Estimates, from a fitted model

For each compound: ML-estimated band gap E_g [eV]; ML-estimated formation enthalpy [eV per atom]; ML-estimated bulk modulus B [gigapascals]; ML-estimated thermal conductivity [W/(cm K)]; ML-estimated highest phonon frequency [cm⁻¹]
MgAl<sub>1.7</sub>Ga<sub>0.3</sub>O<sub>4</sub>: 7.34, -3.3, 196, 0.10, 778
Ge<sub>0.92</sub>B<sub>0.08</sub>Te: 0.71, -0.15, 35.7, 0.013, 276
NiKPS<sub>4</sub>: 1.73, -0.76, 20.8, 0.018, 600
Hg<sub>3</sub>Cs<sub>2</sub>Te<sub>4</sub>: 1.82, -0.61, 19.2, 0.0032, 170
Rb2ZrAg2Te4 (C222): 1.74, -0.8, 18.5, 0.0045, 220
V<sub>2</sub>CuCeO<sub>8</sub>: 1.96, -2.5, 93, 0.025, 916
Na<sub>2</sub>CdTi<sub>2</sub>Se<sub>6</sub>: 1.18, -1.1, 28.2, 0.0074, 323
MnNa<sub>2</sub>O<sub>4</sub>: 1.16, -1.7, 38.9, 0.024, 853
Li<sub>2.74</sub>Fe<sub>0.26</sub>O: 2.85, -1.5, 51, 0.13, 565
KScTi2O6: 3.39, -3.3, 130, 0.029, 836
ZnCs2Si3S8: 4.23, -1.2, 20.9, 0.009, 639
Na<sub>2</sub>Sb<sub>8</sub>Se<sub>3</sub>: 0.99, -0.31, 28.0, 0.010, 197
LiNb<sub>0.6</sub>Ta<sub>0.4</sub>O<sub>3</sub>: 3.96, -2.9, 126, 0.036, 884
TiMg<sub>0.92</sub>Ni<sub>0.08</sub>O<sub>3</sub>: 3.34, -3.2, 168, 0.048, 745
BiAsTeS<sub>2</sub>: 0.60, -0.22, 38.9, 0.0066, 292
Zn<sub>3</sub>As<sub>15</sub>I<sub>2</sub>: 1.52, -0.17, 32.4, 0.013, 280
AlF<sub>2.55</sub>Cl<sub>0.45</sub>: 9.63, -3.6, 46.0, 0.078, 684
BiF0.3Br2.7: 2.58, -0.9, 17.5, 0.0037, 262
EuZrS<sub>2.85</sub>Se<sub>0.15</sub>: 1.21, -2.1, 73, 0.012, 365
Ba0.4GeMg1.6 (Fm-3m): 0.57, -0.47, 47.5, 0.028, 256
Bi<sub>2</sub>SnRb<sub>2</sub>Se<sub>9</sub>: 1.24, -0.55, 20.1, 0.0046, 250
Ba3FeNb2O9: 1.77, -3.0, 144, 0.019, 775
BaGa<sub>1.6</sub>Al<sub>0.4</sub>GeSe<sub>6</sub> (R3, no. 146): 2.34, -1.0, 36.9, 0.0062, 365
Li<sub>1.884</sub>Si<sub>1.9</sub>B<sub>0.1</sub>O<sub>4.884</sub>: 8.11, -3.0, 76, 0.043, 1195